# Predictions of a model fitted to DFT (not first-principles results)

neodymium monotelluride (100) [Fm-3m]/lanthanum aluminate (01-12) [R-3c] interface / ML-r2SCAN+rVV10 with HSE06 band edges (remark: this method failed a lab check; 4f levels left out) / n-type Schottky barrier 1.54 eV
gold(111) [Fm-3m]/sodium lutetium sulfide (0001) [R-3m] interface / ML-r2SCAN+rVV10 with HSE06 band edges (remark: this method failed a lab check) / n-type Schottky barrier 2.88 eV
niobium phosphide (103) [I41md]/GeAsSe(001) [Pnna] interface / ML-r2SCAN+rVV10 with HSE06 band edges (remark: this method failed a lab check) / n-type Schottky barrier 0.96 eV
trinickel boride (001) [Pnma]/aluminum nitride (11-20) [P63mc] interface, coincidence cell 2 / ML-r2SCAN+rVV10 with HSE06 band edges (remark: this method failed a lab check) / n-type Schottky barrier 2.96 eV
molybdenum dioxide (010) [P21/c]/molybdenum trioxide (100) [Pnma] interface / ML-r2SCAN+rVV10 with HSE06 band edges (remark: this method failed a lab check) / n-type Schottky barrier 0.33 eV
tungsten(110) [Im-3m]/lanthanum aluminate (01-12) [R-3c] interface / ML-r2SCAN+rVV10 with HSE06 band edges (remark: this method failed a lab check) / n-type Schottky barrier 2.16 eV
pentatungsten trisilicide (110) [I4/mcm]/gallium phosphate (10-10) [P3121] interface / ML-r2SCAN+rVV10 with HSE06 band edges (remark: this method failed a lab check) / n-type Schottky barrier 0.78 eV
tantalum dioxide (100) [P42/mnm]/Y3TaO7(010) [C2221] interface / ML-r2SCAN+rVV10 with HSE06 band edges (remark: this method failed a lab check) / n-type Schottky barrier 1.33 eV
zirconium carbide (100) [Fm-3m]/bismuth oxychloride (001) [P4/nmm] interface / ML-r2SCAN+rVV10 with HSE06 band edges (remark: this method failed a lab check) / n-type Schottky barrier -0.37 eV
YGe3(010) [Cmcm]/beryllium carbide (111) [Fm-3m] interface / ML-r2SCAN+rVV10 with HSE06 band edges (remark: this method failed a lab check) / n-type Schottky barrier 0.99 eV
P63/mmc Ho(10-11) on I41/a SrMoO4(001) / ML-r2SCAN+rVV10 with HSE06 band edges (remark: this method failed a lab check; 4f levels left out) / n-type Schottky barrier 0.43 eV
TiAlN2(001) [P4/mmm] [rock salt (100)]/cadmium chloride (0001) [R-3m] interface, coincidence cell 2 / ML-r2SCAN+rVV10 with HSE06 band edges (remark: this method failed a lab check) / n-type Schottky barrier 0.19 eV